Values estimated by a neural network (not first-principles results)

Compound	Space group	Method	Static dielectric constant
CaMn2F6	P-31m, no. 162	ML-r²SCAN+U and HSE06	7